Machine-learning estimates, not calculations

With surrogate r2SCAN+rVV10, we obtain for cubic V$_{3}$Sb (110)/hexagonal rhenium (0001) an interfacial work of separation of 5.6 J/m^2.

Calculations on tetragonal niobium phosphide (001)/ε-Ni$_{3}$N (0001) with surrogate r2SCAN+rVV10 yield an interfacial work of separation of 4.77 J/m^2.

With surrogate r2SCAN+rVV10, we obtain for P42/nmc ZrO2(101) on Pmn21 AgCd2GaS4(110) an interfacial work of separation of 0.63 J/m^2.

With surrogate r2SCAN+rVV10, we obtain for face-centered cubic platinum (100)/orthorhombic CaAg (001) an interfacial work of separation of 3.72 J/m^2.

Calculations on tetragonal zirconium trialuminide (101)/cubic ruthenium aluminide (100) with surrogate r2SCAN+rVV10 yield an interfacial work of separation of 5.61 J/m^2.

With surrogate r2SCAN+rVV10, we obtain for cubic zirconium nitride (100)/hexagonal lanthanum bromide (11-20) (remark: this method failed a lab check: work of separation) an interfacial work of separation of 0.8 J/m^2.

With surrogate r2SCAN+rVV10, we obtain for cubic praseodymium dihydride (111)/monoclinic tantalum diantimonide (20-1) an interfacial work of separation of 1.59 J/m^2.

Calculations on titanium disilicide (001) (Cmcm)/monoclinic magnesium tungstate (010) with surrogate r2SCAN+rVV10 (remark: this method failed a lab check: work of separation) yield an interfacial work of separation of 0.64 J/m^2.

Calculations on fluorite-type dysprosium dihydride (111)/monoclinic aluminum niobate (20-1) with surrogate r2SCAN+rVV10 (remark: this method failed a lab check: work of separation) yield an interfacial work of separation of 1.08 J/m^2.

With surrogate r2SCAN+rVV10, we obtain for Fm-3m BaF2(111) on P21/m PbTi3O7(101) an interfacial work of separation of 0.5 J/m^2.

With surrogate r2SCAN+rVV10, we obtain for fluorite-type PtIn$_{2}$ (111)/cubic ZrRu (111) an interfacial work of separation of 4.15 J/m^2.

With surrogate r2SCAN+rVV10, we obtain for Cu3Au-type VIr$_{3}$ (100)/cubic LaRu$_{2}$ (111) an interfacial work of separation of 3.65 J/m^2.

Calculations on the YLF (101) (scheelite type)–platinum (001) interface with surrogate r2SCAN+rVV10 (remark: this method failed a lab check: a work of adhesion's change between two substrates) yield an interfacial work of separation of 0.54 J/m^2.

With surrogate r2SCAN+rVV10, we obtain for Pm-3m LiTl(110) on Fm-3m La(100) an interfacial work of separation of 1.49 J/m^2.

Calculations on cubic ScPt$_{3}$ (100)/rhombohedral CaGa$_{2}$As$_{2}$ (10-14) with surrogate r2SCAN+rVV10 (remark: this method failed a lab check: work of separation) yield an interfacial work of separation of 2.1 J/m^2.

Calculations on cubic barium sulfide (100)/orthorhombic perovskite barium titanate (100) with surrogate r2SCAN+rVV10 yield an interfacial work of separation of 0.76 J/m^2.

Calculations on hexagonal BaAg$_{5}$ (0001)/MAX-phase Zr$_{2}$InN (0001) with surrogate r2SCAN+rVV10 yield an interfacial work of separation of 2.98 J/m^2.

With surrogate r2SCAN+rVV10, we obtain for tetragonal tungsten disilicide (101)/tetragonal BaZrN$_{2}$ (001) (remark: this method failed a lab check: work of separation) an interfacial work of separation of 1.57 J/m^2.

Calculations on α-Al (110)/hexagonal LaGa$_{2}$ (10-12) with surrogate r2SCAN+rVV10 yield an interfacial work of separation of 2 J/m^2.

Calculations on face-centered cubic palladium (100)/hexagonal hafnium diboride (11-20) with surrogate r2SCAN+rVV10 yield an interfacial work of separation of 4.74 J/m^2.

With surrogate r2SCAN+rVV10, we obtain for cubic SrHg (111)/tetragonal cadmium diarsenide (110) (remark: this method failed a lab check: work of separation) an interfacial work of separation of 1.5 J/m^2.

Calculations on orthorhombic perovskite SRO (100)/monoclinic Nb$_{2}$Se$_{3}$ (10-1) with surrogate r2SCAN+rVV10 yield an interfacial work of separation of 0.93 J/m^2.

With surrogate r2SCAN+rVV10, we obtain for Pm-3m Na3OCl(110) on Cmc21 Bi2SiO5(110) an interfacial work of separation of 1.18 J/m^2.

Calculations on MAX-phase V$_{2}$GaC (0001)/face-centered cubic palladium (111) with surrogate r2SCAN+rVV10 yield an interfacial work of separation of 5.59 J/m^2.

Calculations on tetragonal tungsten monoboride (112)/tetragonal Zr$_{2}$Ni (101) with surrogate r2SCAN+rVV10 yield an interfacial work of separation of 4.29 J/m^2.

With surrogate r2SCAN+rVV10, we obtain for tetragonal diplatinum silicide (100)/hexagonal zirconium (10-11) an interfacial work of separation of 4.32 J/m^2.

Calculations on P4/mbm Ta3B2(111) on Im-3m W(110) with surrogate r2SCAN+rVV10 yield an interfacial work of separation of 5.59 J/m^2.

With surrogate r2SCAN+rVV10, we obtain for body-centered cubic molybdenum (110)/cubic YPt$_{3}$ (110) an interfacial work of separation of 4.76 J/m^2.

Calculations on monoclinic Pt$_{5}$Se$_{4}$ (001)/orthorhombic perovskite yttrium scandate (001) with surrogate r2SCAN+rVV10 (remark: this method failed a lab check: work of separation) yield an interfacial work of separation of 0.92 J/m^2.

Calculations on cubic yttrium antimonide (100)/tetragonal tungsten monoboride (001) with surrogate r2SCAN+rVV10 yield an interfacial work of separation of 2.08 J/m^2.

With surrogate r2SCAN+rVV10, we obtain for tetragonal Ti$_{4}$O$_{5}$ (101)/cubic TiW (111) [bcc (111)] an interfacial work of separation of 4.57 J/m^2.

With surrogate r2SCAN+rVV10, we obtain for hexagonal tantalum diboride (0001)/hexagonal Ru$_{7}$B$_{3}$ (11-20) an interfacial work of separation of 5.74 J/m^2.